# Approximate values from a learned model (not first-principles results)

monoclinic La8Y2In (No. 12); ML-r2SCAN; formation enthalpy: -0.1 eV atom⁻¹
a-(HfO2)0.639(Ga2O3)0.205(SiO2)0.157; ML-r2SCAN+rVV10 (remark: a learned potential made the glass); elastic modulus: 123 GPa
Ti2Cu3 on α-Ga2O3(0001); ML-r2SCAN; interfacial energy γ: -3.3 J m-2
monoclinic NaZr7C16N31 (No. 15); ML-r2SCAN; bulk modulus B0: 48 GPa